Learned estimates of DFT results for materials that may not exist.

At the ML-DFT (r2SCAN) level, BaIn₁₃ intermetallic (Fm3̄c) shows a longitudinal sound velocity of 2.8 km s⁻¹.